# Values estimated by a neural network for known or invented materials

Compound & Symmetry & Case & Theory & Remark & Result \\
\hline
GaSb (110) with an YIn3 overlayer & - & - & ML-r²SCAN & - & interface energy per unit area 0.32 J/m^2 \\
diamond (001) with a VIr overlayer & - & - & ML-r²SCAN & - & interface energy per unit area 4.04 J/m^2 \\
arsenic monoselenide (AsSe) & #58 & (2 2 1) slab, from the bulk band edges & ML-HSE06 & - & valence band maximum below the vacuum level 5.32 eV \\
Ir2TiGe & #139 & one germanium and one iridium atom with their lattice sites swapped, charge: 0 & ML-r²SCAN & - & close anti-site pair energy 2.32 eV \\
FrIn4Ag2Au (1 0 2) surface & #132 & - & ML-r²SCAN & - & work function Φ 3.39 eV \\
BaAgAsSr3 & #11 & - & ML-r2SCAN+rVV10 & - & E_f -0.59 eV atom⁻¹ \\
YZr3Ti2CoSi2 & #129 & one cobalt and one silicon atom with their lattice sites swapped, charge: 0 & ML-r²SCAN & - & close anti-site pair energy 1.04 eV \\
Ca0.5Pb0.5TiO3/KTa0.75Nb0.25O3 on BaZr0.5Ti0.5O3(001) & - & - & an ML model of a dielectric-dependent hybrid + SOC & this method failed a lab check & CBM of the second layer relative to the first layer -0.06 eV \\
PdCrSbO6 (1 0 0) surface & #102 & - & ML-r2SCAN+U+rVV10 & - & surface energy γ 1.69 J/m^2 \\
ZrTa3Ti2Nb6N19 & #4 & antisite Zr on the Ti sublattice, in the growth limit that most favours this defect & ML-r2SCAN with HSE06 band edges & further charges may be stable & formation energy (E_F = E_g/2) 0.01 eV \\
AgBiGeTe4 & #82 & temperature: 300 & ML-r2SCAN+rVV10 & - & directionally averaged lattice thermal conductivity κ_l at 300 K for a monoisotopic composition (Peierls–Boltzmann equation, r2SCAN) 0.66 W m-1 K-1 \\
amorphous S78Sc18Ti4 oxide & - & - & ML-HSE06 & a learned potential made the glass & estimated E_g including tail states 4.85 eV \\
Ga8B26Te4WS2N31 & #12 & - & ML-r2SCAN+rVV10 & - & G 57 GPa \\
yttrium tantalate (YTaO4) & #36 & (0 1 0) slab & ML-r²SCAN & - & surface energy γ 0.83 J/m^2 \\
InSe (0001) [R3m]/GeTe (100) [Fm-3m] interface, coincidence cell 2 & - & - & ML-r2SCAN+rVV10 with HSE06 band edges & - & VBM of the film relative to the substrate -1.25 eV \\
FeScO2(O2) & #8 & - & ML-r²SCAN & - & ε(0) 25.9 \\
LaAgO2 & C2/m & (110) surface, from the bulk band edges & ML-r2SCAN+U & - & valence band maximum below the vacuum level 4.75 eV \\
Y3Ga10CuNi2 & #156 & - & ML-PBEsol & - & electrical resistivity at 300 K 23.9 μΩ-cm \\
Al3O5(OH) & #8 & - & ML-r2SCAN+U & - & electron effective mass 1.10 m_0 \\
amorphous Si65Al35 oxynitride with 33% N & - & - & ML-r²SCAN & a learned potential made the glass & energy of formation (E_form) -2.28 eV atom⁻¹ \\
Pd4Pt3P2 & #2 & - & ML-r²SCAN & - & estimated energy gap 0.00 eV \\
Ni (100)/1L PbI2 contact & - & - & ML-r2SCAN+rVV10 & - & work of separation without relaxation 1.82 J/m^2 \\
BaPb2O2N2 & Pbcn & O vacancy & ML-r2SCAN with HSE06 band edges & further charges may be stable & (+/0) charge transition level above the VBM 1.18 eV \\
glassy Se-Ge-In-Sb (19 at.% Ge, 16 at.% In and 13 at.% Sb, balance Se) & - & - & ML-r²SCAN & a learned potential made the glass & static dielectric constant 25.0 \\